| Compound | Symmetry | Functional | Lowest of the three principal unscreened plasma energies [eV] |
|---|---|---|---|
| Zr2Ge2SbTe | Cmcm | ML-r2SCAN | 1.42 |
| Ca2Sc3Zn | Fmmm, No. 69 | ML-r2SCAN | 1.55 |
| YSc3Zn8 | P3m1, No. 156 | ML-r2SCAN | 3.12 |
| TaAg9 | P4/mmm, No. 123 | ML-r2SCAN | 4.79 |
| Pr3PaIn3Pd3 | Pnma | ML-r2SCAN | 1.41 |
| YCuIn2 | P4/nmm, No. 129 | ML-r2SCAN | 3.93 |
| TiY5C4 | C2/m, No. 12 | ML-r2SCAN | 1.16 |
| LaAgGa | P2_1/c, No. 14 | ML-r2SCAN | 1.96 |
| Te2GaAs | R-3m, No. 166 | ML-r2SCAN | 3.21 |
| Ba3ZnIn2Ni12Rh3 | R-3 | ML-r2SCAN | 1.46 |
| HgSb2O2 | P2_1/m, No. 11 | ML-r2SCAN+rVV10 | 0.63 |
| Ge2Al | P-3m1, No. 164 | ML-r2SCAN | 2.52 |
| Al3Fe16SnIr12 | P4mm | ML-r2SCAN | 3.02 |
| BaSr2Ca3Cu2As | R-3m, No. 166 | ML-r2SCAN | 1.85 |
| Pt3Cu2Au | P-3m1 | ML-r2SCAN | 5.31 |
| Ti2Ni9Al | P4/mmm, No. 123 | ML-r2SCAN | 2.20 |
| SrPdOGa | R3m, No. 160 | ML-r2SCAN | 1.86 |
| Ca2LaAg3 | Cmmm, No. 65 | ML-r2SCAN | 3.58 |
| Y2Rh3Si | P6_3/mmc, No. 194 | ML-r2SCAN | 2.71 |
| La2TaRh3Ge4 | P-4m2, No. 115 | ML-r2SCAN | 1.80 |
| Ti4VMo | P-3m1, No. 164 | ML-r2SCAN | 2.55 |
| MnNi2Rh | P4/mmm, No. 123 | ML-r2SCAN | 5.36 |
| Sc2Ga2Pb | P4/mbm, No. 127 | ML-r2SCAN | 2.86 |
| Zr6V2Mo3PtN13 | P4/mmm, No. 123 | ML-r2SCAN | 1.36 |
| Y10RhTe5 | P21/m | ML-r2SCAN | 1.23 |
| La2GaSn3 | Cm, No. 8 | ML-r2SCAN | 2.38 |
| YTe2 | P4/nmm, No. 129 | ML-r2SCAN+rVV10 | 0.42 |
| Mo2NiRh | P-43m | ML-r2SCAN | 5.05 |
| SrIn2Co2 | Cmcm, No. 63 | ML-r2SCAN | 1.70 |
| MgNiIn5 | P4/mmm, No. 123 | ML-r2SCAN | 6.54 |
| F2Pd4Ge3Si | P-4m2, No. 115 | ML-r2SCAN | 2.63 |
| CaNi | Cmcm, No. 63 | ML-r2SCAN | 2.55 |